Approximate values: calculated results with some random noise added.

System: Be at the B position next to the H interstitial in cubic BAs; functional: approximate HSE06; complex binding energy (isolated defects minus complex) for neutral pair from neutral constituents: about 1.72 eV.
Entry for Al at the Ga position next to Ca at the Ga position in alpha-GaN: approximate HSE06 complex binding energy (isolated defects minus complex) for neutral pair from neutral constituents = 0.08 eV.
Note that the approximate HSE06 complex binding energy (isolated defects minus complex) for neutral pair from neutral constituents for Al on Si's site next to Al on Si's site in diamond cubic Si (Fd-3m) is 0.61 eV.
Applied to Cu at the Ga position next to In at the Ga position in zinc-blende GaAs (F-43m), approximate HSE06 gives the complex binding energy (isolated defects minus complex) for neutral pair from neutral constituents as 0.21 eV.
With the approximate HSE06 functional, the complex binding energy (isolated defects minus complex) for neutral pair from neutral constituents for Ge on Ga's site next to In on Ga's site in wurtzite GaN (P63mc) works out to about 0.32 eV.
Within the approximate HSE06 approximation, the complex binding energy (isolated defects minus complex) for neutral pair from neutral constituents for S at the O position next to Sn at the Zn position in wurtzite ZnO (P6_3mc) takes the value -0.65 eV.
For Si on Hf's site next to Si on Hf's site in HfSiO4 (I41/amd), the complex binding energy (isolated defects minus complex) for neutral pair from neutral constituents at the approximate HSE06 level of theory is 1.57 eV.
Here the complex binding energy (isolated defects minus complex) for neutral pair from neutral constituents for C on O's site next to Mg on Hf's site in monoclinic HfO2 (P21/c) is given by approximate HSE06 as about 5.36 eV.
Using approximate HSE06, we find that the complex binding energy (isolated defects minus complex) for neutral pair from neutral constituents for La at the Hf position next to N at the O position in ferroelectric orthorhombic HfO2 is about 1.29 eV.
Method: approximate HSE06; property: complex binding energy (isolated defects minus complex) for neutral pair from neutral constituents; structure: O at the S position next to O at the S position in 2H-MoS2 (P6_3/mmc); value: about 0.54 eV.
In this work, the complex binding energy (isolated defects minus complex) for neutral pair from neutral constituents for a vacancy of O next to a vacancy of Sc in cubic Sc2O3 (Ia-3) at the approximate HSE06 level is 6.0 eV.
Evaluating the complex binding energy (isolated defects minus complex) for neutral pair from neutral constituents for In on Ga's site next to P on N's site in wurtzite GaN (P63mc) with approximate HSE06 gives about 0.05 eV.
